Machine-learning estimates, not calculations

Calculations on hexagonal Ru(10-11) on a cubic BeS(110) substrate with ML-r2SCAN+rVV10 (remark: this method failed a lab check: work of separation) yield an interface separation energy of 2.04 J/m².

With ML-r2SCAN+rVV10, we obtain for P4/mmm SrNb4O6(001) on P41212 TeO2(101) (remark: this method failed a lab check: work of separation) an interface separation energy of 1.47 J/m².

With ML-r2SCAN+rVV10, we obtain for the interface between Ru(0001) and KTaO3(110) (cubic perovskite type) (remark: this method failed a lab check: a work of adhesion's change between two substrates) a work of interfacial separation per unit area of 1.12 J/m².

With ML-r2SCAN+rVV10, we obtain for hexagonal Ru(10-10) on a rhombohedral CdCN2(01-12) substrate (remark: this method failed a lab check: work of separation) an interface separation energy of 1.46 J/m².

Calculations on the interface between Ni(111) and LiGaO2(010) (β-NaFeO2 type) with ML-r2SCAN+rVV10 (remark: this method failed a lab check: a work of adhesion's change between two substrates) yield a work of interfacial separation per unit area of 1.58 J/m².

With ML-r2SCAN+rVV10, we obtain for tetragonal FePd(101) on a rhombohedral B13C2(01-15) substrate an interface separation energy of 3.47 J/m².

With ML-r2SCAN+rVV10, we obtain for P63/mmc PdTe(10-10) on I4/mcm TlInTe2(110) (remark: this method failed a lab check: work of separation) an interface separation energy of 0.67 J/m².

Calculations on P21/m NbSe3(10-1) on P-6m2 MoP(10-10) with ML-r2SCAN+rVV10 yield an interface separation energy of 0.41 J/m².

With ML-r2SCAN+rVV10, we obtain for hexagonal ZnO(0001)A on a hexagonal Al5C3N(0001) substrate an interface separation energy of 2.68 J/m².

Calculations on L12 HfIr3(111) on a trigonal Sc2C(0001) substrate with ML-r2SCAN+rVV10 yield an interface separation energy of 4.28 J/m².

With ML-r2SCAN+rVV10, we obtain for Pmn21 Cu2ZnSiS4(010) on Fd-3m ZnAl2S4(111) an interface separation energy of 0.89 J/m².

With ML-r2SCAN+rVV10, we obtain for Pd(111) on HfN(001) (rock salt structure) (remark: this method has passed no lab check, and failed one on pairs that react) a work of interfacial separation per unit area of 4.24 J/m².

With ML-r2SCAN+rVV10, we obtain for orthorhombic ScGe(010) on a rhombohedral SrCN2(01-12) substrate (remark: this method failed a lab check: work of separation) an interface separation energy of 1.22 J/m².

Calculations on α-Pt2Si(100) on a trigonal CaZn2P2(10-11) substrate with ML-r2SCAN+rVV10 (remark: this method failed a lab check: work of separation) yield an interface separation energy of 1.58 J/m².

Calculations on Be(0001) on V2C(110) (ζ-Fe2N structure) with ML-r2SCAN+rVV10 (remark: this method has passed no lab check, and failed one on pairs that react) yield a work of interfacial separation per unit area of 3.69 J/m².

Calculations on fcc Au(110) on a cubic ScPt3(110) substrate with ML-r2SCAN+rVV10 yield an interface separation energy of 3.77 J/m².